Rough figures, taken from calculations and perturbed at random

Crystal; Space group; System; Method; Remark; Result
wurtzite GaN; P63mc; complex of O on the N site and a vacancy on the Ga site; approximate HSE06; -; +1/0 charge-state transition energy above the VBM 0.83 eV
monoclinic HfO2; -; Mg on Hf's site next to S on O's site; approximate HSE06; "Mg_Hf–S_O(+6) may not be converged; Mg_Hf–S_O(+4) may not be converged"; ε(+6/+4) − E_V 0.67 eV
alpha-Al2O3; R-3c; Mg_Al substitution next to a V_O vacancy; approximate HSE06; -; 0/-1 level relative to the VBM 4.15 eV
cubic BN; -; nearest-neighbor pair of a N vacancy and a S_N substitution; approximate HSE06; "S_N–v_N(0) can rearrange into a lower defect; S_N–v_N(-2) can rearrange into a lower defect; S_N–v_N(-2) has rearranged away from the named sites; S_N–v_N can rearrange into a lower defect"; transition level above valence band (0/-2) 5.2 eV